Approximate values: calculated results with some random noise added.

With approximate r²SCAN, the segregation energy at the most favorable site for Ag with Pt in solid solution (450 K) is about -0.15 eV.
Note on Se in Ta at 600 K: segregation energy at the most favorable site with approximate r²SCAN is about -2.88 eV.
Based on approximate r²SCAN, the segregation energy at the most favorable site for Cu with Sc in solid solution (850 K) is estimated at about -0.78 eV.
Within approximate r²SCAN, the segregation energy at the most favorable site for B in Ti at 800 K comes to about -0.8 eV.
This section concerns the W impurity in HCP Co at T = 400 K, whose segregation energy at the most favorable site in approximate r²SCAN is -0.35 eV.
Modelling Mo with Zr in solid solution (500 K) with approximate r²SCAN, one finds that the segregation energy at the most favorable site is about -1.17 eV.
The approximate r²SCAN prediction for the segregation energy at the most favorable site of Pd with Os in solid solution (500 K) is -0.73 eV.
For Ti with Na in solid solution (800 K), the segregation energy at the most favorable site expected from approximate r²SCAN is -0.05 eV.
The approximate r²SCAN result for the segregation energy at the most favorable site of Ag with Pt in solid solution (450 K) is -0.10 eV.
Note on the Zr impurity in HCP Co at T = 400 K: segregation energy at the most favorable site with approximate r²SCAN is about -0.62 eV.
Approximate r²SCAN segregation energy at the most favorable site for Ba in Pd at 850 K: -1.86 eV.
